Compound  Space group  System  Functional  Surface energy [J/m^2]
Rb4TiBiAsSeO6 (10-1)  P-1, No. 2  -  ML-r2SCAN+D4  0.3
Hf10Hg5Sb2P3  P2  (110) surface  ML-r²SCAN  1.3
ZnSi64 (111)  P-43m, No. 215  -  ML-r²SCAN  1.6
Li4CdZn2S5  P-4m2  (201) surface  ML-r²SCAN  0.5
Sc12Si5N18 (101)  P-1, No. 2  -  ML-r²SCAN  1.6
Y3Pd2Zn7  R-3m  (10-17) surface  ML-r²SCAN  1.3
RhAs3 (rhodium triarsenide)  Im-3, No. 204  (310)-oriented surface  ML-r²SCAN  1.3
Ba2SiSe3S (001)  P21/m, No. 11  -  ML-r2SCAN+rVV10  0.4
RaYAuSi3 (012)  Fmmm, No. 69  -  ML-r²SCAN  0.8
LiMgPO4 (lithium magnesium phosphate)  Pnma, No. 62  (100)-oriented surface  ML-r²SCAN  0.9
CaW3Mg9  P21/m  (10-4) surface  ML-r²SCAN  0.9
CaZn8Cd7Si16As32 (102)  I-4, No. 82  -  ML-r²SCAN  0.7